Surrogate-model predictions

formula  theory  remark  interface separation energy [J m⁻²]
Fm-3m InTe(100) on I4/mmm Pt2Si(100)  ML-predicted r²SCAN+rVV10  -  1.35
hcp Er (0001)/bcc Na (110) interface  ML-predicted r²SCAN+rVV10  -  1.05
cubic AuZn (100)/bcc Mo (111) interface  ML-predicted r²SCAN+rVV10  -  3.66
cubic ZrN (100)/tetragonal CdZnTe2 (100) [zincblende (110)] interface  ML-predicted r²SCAN+rVV10  this method failed a lab check: work of separation  0.83
P42/mnm MoO2(100) on R-3c Ni3C(01-12)  ML-predicted r²SCAN+rVV10  -  1.88
hexagonal AuSn (0001)/rhombohedral Sb (0001) interface  ML-predicted r²SCAN+rVV10  -  1.2
Pm-3m Pd3Sn(110) on Immm RbO(011)  ML-predicted r²SCAN+rVV10  this method failed a lab check: work of separation  0.57
fcc Ag (110)/rock-salt NdS (100) interface  ML-predicted r²SCAN+rVV10  -  1.31
CsCl-type LiTl (100)/tetragonal BaHfN2 (001) interface  ML-predicted r²SCAN+rVV10  this method failed a lab check: work of separation  0.69
orthorhombic BaTiO3 (010)/cubic RbAu (110) interface  ML-predicted r²SCAN+rVV10  -  0.91
anti-ThCr2Si2-type La2BiO2 (101)/CsCl-type SmRh (100) interface  ML-predicted r²SCAN+rVV10  -  2.27
C15 YRh2 (100)/hexagonal Mo2GaC (0001) interface  ML-predicted r²SCAN+rVV10  -  4.23